Estimates, from a fitted model

For each compound: ML-estimated θ_D [kelvins]; ML-estimated room-temperature thermal conductivity [W/(m K)]; ML-estimated modulus of elasticity [GPa]; ML-estimated polycrystalline bulk modulus [GPa]
SrSi$_4$As$_{12}$ (Im$\bar{3}$), 266, 2.1, 61, 43
ZrAsIr, 316, 5.4, 220, 190
PdMoP (Pnma), 342, 6.7, 200, 210
VTl9Nd3Ni, 152, 11, 65, 61
Ho$_2$Si$_3$Zn, 389, 20, 150, 90
I$_{0.1}$Tl$_{0.9}$, 83.6, 11, 20, 29
ReCsO$_3$, 326, 5.5, 160, 120
RhAs$_4$ (C2/c), 359, 8, 180, 130
Ir$_2$Br, 180, 14, 80, 64
Pd$_9$Bi$_3$Hf$_2$, 186, 10, 100, 130
BBr, 173, 5.7, 19, 12
Ru$_2$KAs$_2$, 226, 12, 68, 44
AlFe2Hf, 434, 15, 250, 170
Si7Re3, 554, 40, 370, 220
TeS3, 175, 1.6, 25, 14
TaLaNaKO$_5$ (P4/nmm), 352, 1.5, 100, 76